ML-r2SCAN+rVV10 with HSE06 band edges predicts that the Co(10-10)–Sb2Te3 monolayer interface (remark: this method failed a lab check) has an n-type Schottky barrier height of -0.26 eV. ML-r2SCAN+rVV10 with HSE06 band edges predicts that the NiAl(110)–SnSe monolayer interface (remark: this method failed a lab check) has an n-type Schottky barrier height of 0.80 eV. ML-r2SCAN+rVV10 with HSE06 band edges gives the ZrTe2–ZrNCl monolayer interface (remark: this method failed a lab check) an n-type Schottky barrier height of 0.40 eV. ML-r2SCAN+rVV10 with HSE06 band edges gives the Au(111)–ZrSe3 monolayer interface (remark: this method failed a lab check) an n-type Schottky barrier height of 0.34 eV. ML-r2SCAN+rVV10 with HSE06 band edges gives the Ru(10-11)–WSSe monolayer (S side down) interface (remark: this method failed a lab check) an n-type Schottky barrier height of 0.74 eV. ML-r2SCAN+rVV10 with HSE06 band edges gives the ZrSiSe–BiOBr monolayer interface (remark: this method failed a lab check) an n-type Schottky barrier height of 0.06 eV. ML-r2SCAN+rVV10 with HSE06 band edges gives monolayer ZrSe3 on Rh(110) (remark: this method failed a lab check) an n-type Schottky barrier height of 0.28 eV. ML-r2SCAN+rVV10 with HSE06 band edges predicts that the Al(110)–ZrS3 monolayer interface (remark: this method failed a lab check) has an n-type Schottky barrier height of 0.09 eV.